Values estimated by a neural network for materials that may not exist:

Q: What does ML-r2SCAN+rVV10 give for Ga15NiSb8P8 (No. 5)?
A: The shear modulus is 35.7 GPa.

Task: estimate the ML-r²SCAN result for Bi6Gd3S8Br3O4 (No. 123).
Answer: shear modulus 27.1 GPa

Q: What does ML-r²SCAN give for TaV3MoRu5 (P4/mmm)?
A: The bulk modulus is 268 GPa.

Q: What does ML-HSE06 give for F on O's site in GaAlO3 (Pna21) (remark: further charges may be stable)?
A: The transition level above valence band (+1/0) is 5.29 eV.

Task: estimate the ML-r2SCAN+rVV10 result for TiGeO4 (No. 36).
Answer: hole mass 2.11 m_e

Task: estimate the ML-r2SCAN+rVV10 result for bilayer CuTeCl (remark: this method failed a lab check).
Answer: work of separation 0.340 J/m²

Q: What does ML-r2SCAN with HSE06's shift give for non-crystalline La0.55Pb0.24Ti0.21O1.48 (remark: a learned potential made the glass; this method failed a lab check)?
A: The estimated Tauc gap is 3.43 eV.

Q: What does ML-r2SCAN+U give for GeMg24Zn4Ni3O32 (No. 139)?
A: The formation energy is -2.63 eV/atom.